Surrogate-model predictions

Crystal & Functional & Remark & Result \\
\hline
Be(0001) [P6$_3$/mmc]/TiSi$_2$(001) [Cmcm] junction & estimated r2SCAN+rVV10 & - & separation work 2.43 J/m^2 \\
I41/amd Mo2N(100) on Pm-3m HoTl(110) & estimated r2SCAN+rVV10 & - & separation work 2.66 J/m^2 \\
HfB$_{12}$(110) [Fm-3m]/TiW(110) [Fd-3m] [bcc (110)] junction & estimated r2SCAN+rVV10 & - & separation work 5.93 J/m^2 \\
ThIr$_5$(0001) [P6/mmm]/NdHg(111) [Pm-3m] junction & estimated r2SCAN+rVV10 & - & separation work 4.54 J/m^2 \\
Nb$_4$O$_5$(100) [P4$_2$/nmc]/AlP(110) [F-43m] junction & estimated r2SCAN+rVV10 & this method failed a lab check: work of separation & separation work 2.36 J/m^2 \\
FeNi$_3$(100) [Pm-3m]/HfRu(100) [Pm-3m] junction & estimated r2SCAN+rVV10 & - & separation work 4.73 J/m^2 \\
Zr(0001) on OsB2(110) (ruthenium diboride structure) & estimated r2SCAN+rVV10 & this method has passed no lab check, and failed one on pairs that react & ideal work of separation (W$_{sep}$) 5.07 J/m^2 \\
CaTi$_2$O$_4$(001) [Cmcm]/InPS$_4$(100) [I-4] junction & estimated r2SCAN+rVV10 & this method failed a lab check: work of separation & separation work 1.86 J/m^2 \\